# Neural-network predictions for known or invented materials

Calculations on Pt(100) on top of Ti<sub>2</sub>AlC(0001) with ML-r2SCAN+rVV10 yield a work function of Pt minus that of Ti<sub>2</sub>AlC of 1.01 eV.

Calculations on Fm-3m ThP(100) on Fd-3m ZrW2(100) with ML-r2SCAN+rVV10 yield a work function of ThP minus that of ZrW<sub>2</sub> of -1.21 eV.